ML estimates for materials that may not exist:

ML-r2SCAN+rVV10 gives LiNiIn2 in #225 a plasma energy of 6.7 eV.
ML-r2SCAN predicts that Ti6NbBi in Amm2 has a plasma energy of 1.8 eV.
ML-r2SCAN gives CaAlAu2Ga2 in #187 a plasma energy of 6.0 eV.
ML-r2SCAN predicts that NdRuO3 in #107 has a plasma energy of 2.0 eV.
ML-r2SCAN predicts that Ca2LaTi in #190 has a plasma energy of 1.6 eV.
ML-r2SCAN gives Y5GaSi5 in #63 a plasma energy of 2.8 eV.
ML-r2SCAN gives LaCrNiAu4 in I-4m2 a plasma energy of 3.0 eV.
ML-r2SCAN gives TeCo2Pt in #123 a plasma energy of 3.5 eV.